Estimated by a model fitted to DFT

crystal & symmetry & system & functional & result \\
\hline
polar orthorhombic HfO2 & - & interstitial Fe atom, q = +3 & ML-predicted r2SCAN & activation energy for migration 2.63 eV \\
SiC & - & Bi_i^-1, 3C & ML-estimated HSE06 & energy barrier for diffusion (excluding formation) 1.83 eV \\
fcc Rh & - & Zr_Rh + V_Rh complex & ML-estimated r2SCAN & rate-limiting migration barrier 1.93 eV \\
TiO2 & I41/amd & H_int^-1, anatase & ML-predicted r2SCAN & migration barrier 0.63 eV \\
CaF2 & - & Si on interstitial sites in the +4 charge state, fluorite-type & ML-r2SCAN & migration barrier 2.4 eV \\
Ge & Fd-3m & antimony migration by the interstitial mechanism, diamond-cubic, charge +1 & ML-HSE06 & energy barrier for diffusion (excluding formation) 0.9 eV \\
Al2O3 & R-3c & Bi_i^+5, corundum & ML-predicted HSE06 & migration barrier 4.64 eV \\
zinc-blende boron arsenide & F-43m, #216 & vanadium interstitial migration, q=0 & ML-estimated DFT-HSE06 & migration barrier 2.56 eV \\
GeO2 & P42/mnm & Cr migration by the interstitial mechanism, rutile, charge +1 & ML-r2SCAN & energy barrier for diffusion (excluding formation) 0.52 eV \\
ZrO2 & P42/nmc & Ru migration by the interstitial mechanism, tetragonal, charge 0 & ML-predicted r2SCAN & kinetic barrier to long-range diffusion 1.66 eV \\
Ga2O3 & C2/m & W migration by the interstitial mechanism, β-phase, charge +3 & estimated HSE06 & hopping barrier for long-range diffusion 1.66 eV \\
β-Si3N4 & - & C(N) diffusing via V(N) [+2] & ML-estimated HSE06 & migration enthalpy 4.12 eV \\
ZnS & F-43m & tantalum migration by the interstitial mechanism, zinc-blende, charge +4 & surrogate HSE06 & migration barrier 1.54 eV \\